Estimates, from a fitted model

Columns: ML-estimated bandgap [eV]; ML-estimated thermal conductivity [W/(m K)]; ML-estimated melting point [K]; ML-estimated volume per atom [Å³ per atom]
Ga1.93Sn0.07O3, 4.95, 8.5, 1890, 10.61
LiSb2.88As0.12PbS6, 1.59, 0.64, 841, 23.9
Cs3Ag9P4S16, 2.72, 0.304, 972, 24.0
Al2Se2O7, 5.40, 3.15, 992, 12.72
NaSrBe2B2O6F, 6.78, 2.20, 1457, 10.49
K2In3CuS6, 2.05, 1.19, 1081, 25.6
Na3LaV2O8, 3.62, 2.01, 1372, 14.20
CsCu2BS3Br2, 3.19, 0.69, 799, 24.6
Pb2ZrPdO6, 1.29, 2.03, 1504, 13.41
BiOBr0.49I0.51, 1.84, 0.88, 904, 22.7
CuIn0.3Al0.7Se2, 1.93, 2.00, 1318, 22.4
CeCrS1.9Cd0.1O, 0.85, 1.82, 1784, 17.01
Cu2ZnSn0.24Ge0.76S4, 1.96, 2.97, 1284, 19.04
Rb3Nb9Te3.5Ti0.5O32, 3.27, 1.37, 1368, 15.04
K1.9Rb0.1PdC2, 2.62, 2.88, 1089, 24.2
Cs2RuI2Cl12, 1.49, 0.57, 491, 30.7
YV2Gd3Pb2O15, 2.86, 2.13, 1631, 13.69
BaEuCsO3, 3.51, 1.82, 1810, 20.5
Cs0.94K0.06NdTe2, 2.27, 1.15, 1543, 40.7
RuH7N7Cl5, 2.23, 2.23, 390, 13.65
Ba6.99Ca0.01B4Se13, 2.51, 0.93, 1223, 29.2
RbCuBr3, 1.73, 0.66, 707, 29.4
Br6Pb4S (Imm2), 2.77, 0.368, 719, 30.0
WSe1.77Te0.23, 1.49, 14.9, 1621, 20.9